Estimated by a model fitted to DFT

{"compound": "GeO2", "system": "Ga on interstitial sites carrying total charge +1, rutile", "method": "surrogate r2SCAN", "kinetic barrier to long-range diffusion [eV]": 0.52}
{"compound": "bixbyite Y2O3", "system": "Cu_Y-V_Y pair with charge -5", "method": "ML-r2SCAN", "migration barrier [eV]": 2.13}
{"compound": "HfSiO4", "space_group": "I41/amd", "system": "V_Si vacancy beside substitutional W on the Hf sublattice", "method": "estimated HSE06", "binding energy when E_F lies at the valence band's top [eV]": -0.29}
{"compound": "wurtzite GaN", "system": "yttrium at a gallium site paired with interstitial sodium", "method": "ML-HSE06", "pair binding energy at total charge +1 [eV]": 0.12}